Estimates from a network trained on simulations for real and hypothetical materials (not calculations).

When 2L-CrSeTe3 is calculated with ML-r2SCAN+rVV10 (remark: this method failed a lab check), the work of separation is 0.351 J/m2.

We ran ML-r2SCAN+rVV10 with HSE06 band edges on an I4_1md NbAs (101)/R-3c LaAlO3 (10-14) stack, fit 2 (remark: this method failed a lab check) and found that its n-type Schottky barrier height is 1.21 eV.

We ran ML-r2SCAN on the (112) surface of ScAlO3 (space group Pnma) and found that its E_vac − E_VBM is 6.96 eV.

We ran ML-r2SCAN on the (103) surface of TaPd4Be (space group I4/mmm) and found that its chlorine adsorption energy calculated with the r²SCAN functional is -2.02 eV.

We ran ML-r2SCAN+rVV10 on Fm-3m MnSe(100) on P63/mmc NiAs(10-10) (remark: this method failed a lab check) and found that its work of separation is 0.74 J/m2.

We ran ML-r2SCAN+D4 on Be3SbAs (space group Pnn2) (temperature: 300) and found that its average lattice thermal conductivity κL at room temperature without isotope scattering (Boltzmann transport equation, r2SCAN) is 13.7 W/(m·K).

We ran ML-r2SCAN+rVV10 with HSE06 band edges on the RuAl (110)–MoSe2 monolayer interface (remark: this method failed a lab check) and found that its n-type Schottky barrier height is 0.82 eV.

When O9Ru3Sr2 (space group I23) is calculated with ML-r2SCAN, the modulus of rigidity is 42.1 GPa.